ML-DFT-r2SCAN gives Ba6Cu2Y7 (C2/m) a Fermi-level density of states of 0.8 per eV per atom.
ML-DFT-r2SCAN gives Ca4Nb14Ge9Te5 (P4/m) a Fermi-level density of states of 0.36 per eV per atom.
ML-DFT-r2SCAN predicts that Ba3Cu4Al2 (C2/m) has a Fermi-level density of states of 0.59 per eV per atom.
ML-DFT-r2SCAN gives F4RhAg2 (C2/m) a Fermi-level density of states of 0.21 per eV per atom.
ML-DFT-r2SCAN gives Sr5In9 (R-3m) a Fermi-level density of states of 0.41 per eV per atom.
ML-DFT-r2SCAN gives Hf4SnGeN2 (P-6m2) a Fermi-level density of states of 0.39 per eV per atom.
ML-DFT-r2SCAN gives YZrB4 (Immm) a Fermi-level density of states of 0.21 per eV per atom.
ML-DFT-r2SCAN gives Tm3Al2Zn3 (P-62m) a Fermi-level density of states of 0.56 per eV per atom.
ML-DFT-r2SCAN predicts that PbIn(BO3)2 (R-3) has a Fermi-level density of states of 0.19 per eV per atom.
ML-DFT-r2SCAN gives YCo2B2 (C2/c) a Fermi-level density of states of 0.27 per eV per atom.
ML-DFT-r2SCAN gives BaGa4Si4 (P4/mmm) a Fermi-level density of states of 0.23 per eV per atom.
ML-DFT-r2SCAN gives CaPd3Ga2 (P4/nbm) a Fermi-level density of states of 0.30 per eV per atom.
ML-r2SCAN+rVV10 predicts that PaHBr2 (Cm) has a Fermi-level density of states of 0.068 per eV per atom.
ML-DFT-r2SCAN gives Mn3FeCu2As4 (Pm) a Fermi-level density of states of 0.29 per eV per atom.
ML-DFT-r2SCAN gives Ti30N31 (P3m1) a Fermi-level density of states of 0.36 per eV per atom.
ML-DFT-r2SCAN predicts that Ho4Pd10Ga21 (P4/mmm) has a Fermi-level density of states of 0.28 per eV per atom.
ML-DFT-r2SCAN gives SrAg3 (Pmmn) a Fermi-level density of states of 0.34 per eV per atom.
ML-DFT-r2SCAN predicts that PuMg2Pd2Si2 (R-3m) has a Fermi-level density of states of 0.50 per eV per atom.
ML-r2SCAN+rVV10 predicts that RbEu6Ag2OsCl23 (Amm2) has a Fermi-level density of states of 0.9 per eV per atom.
ML-DFT-r2SCAN gives CuAu2Zn4 (P4_2/mnm) a Fermi-level density of states of 0.25 per eV per atom.
ML-DFT-r2SCAN predicts that SrIrZn2Au (P4/mmm) has a Fermi-level density of states of 0.28 per eV per atom.
ML-DFT-r2SCAN gives BaZrRu4In2 (R-3m) a Fermi-level density of states of 0.8 per eV per atom.
ML-DFT-r2SCAN predicts that Ni2WGe (Cm) has a Fermi-level density of states of 0.49 per eV per atom.
ML-DFT-r2SCAN predicts that Sc2PtP (Amm2) has a Fermi-level density of states of 0.36 per eV per atom.